## B6P (space group R-3m)
ML-DFT-r2SCAN results
mean lattice thermal conductivity with one isotope of each element at 300 K by the Boltzmann equation in r2SCAN: 234 W/(m K)

## CeOI2 (space group P63/mmc)
ML-r²SCAN+rVV10 results
mean lattice thermal conductivity with one isotope of each element at 300 K by the Boltzmann equation in r2SCAN: 3.4 W/(m K)

## Cu₂ZnGeSe₂S₂ (space group C2), 300 K
ML-r²SCAN+rVV10 results
isotopically pure lattice thermal conductivity: 6.7 W/(m K)

## Mg8O7(O2) (space group R-3m), temperature: 300
ML-DFT-r2SCAN results
mean lattice thermal conductivity with one isotope of each element at 300 K by the Boltzmann equation in r2SCAN: 18.6 W/(m K)

## ZnInGaAs₂Se (space group Cm), temperature: 300
ML-DFT-r2SCAN results
mean lattice thermal conductivity with one isotope of each element at 300 K by the Boltzmann equation in r2SCAN: 11.1 W/(m K)

## Rb₂NaInSb₂ (space group Ibam), temperature: 300
ML-r²SCAN+rVV10 results
mean lattice thermal conductivity with one isotope of each element at 300 K by the Boltzmann equation in r2SCAN: 1.24 W/(m K)

## double perovskite Sr₂YSbO₆, 300 K
ML-DFT-r2SCAN results
isotopically pure lattice thermal conductivity: 3.6 W/(m K)

## Ra₇Sn(BO₃)₆ (space group R3̄), 300 K
ML-DFT-r2SCAN results
isotopically pure lattice thermal conductivity: 0.92 W/(m K)

## Mg₂NiNbO₆ (space group P1), 300 K
ML-r²SCAN+U results
isotopically pure lattice thermal conductivity: 7.1 W/(m K)

## RbPd2S3 (space group R-3m)
ML-DFT-r2SCAN results
mean lattice thermal conductivity with one isotope of each element at 300 K by the Boltzmann equation in r2SCAN: 2.46 W/(m K)

## potassium chlorochromate (KCrO₃Cl) (space group Pm), 300 K
ML-DFT-r2SCAN results
isotopically pure lattice thermal conductivity: 0.63 W/(m K)

## LiRhS₂ (space group Fd3̄m), 300 K
ML-DFT-r2SCAN results
isotopically pure lattice thermal conductivity: 6.7 W/(m K)

## Sc₂Zr₅O₁₃ (space group R3), 300 K
ML-DFT-r2SCAN results
isotopically pure lattice thermal conductivity: 2.05 W/(m K)

## Rb₂CrO₃ (space group Cmce), 300 K
ML-r²SCAN+U results
isotopically pure lattice thermal conductivity: 1.18 W/(m K)

## cesium hexabromoplatinate (Cs₂PtBr₆) (space group P2₁), 300 K
ML-r²SCAN+rVV10 results
isotopically pure lattice thermal conductivity: 0.34 W/(m K)

## Bi₃NbMoO₈Cl₄ (space group Pc), 300 K
ML-DFT-r2SCAN results
isotopically pure lattice thermal conductivity: 1.38 W/(m K)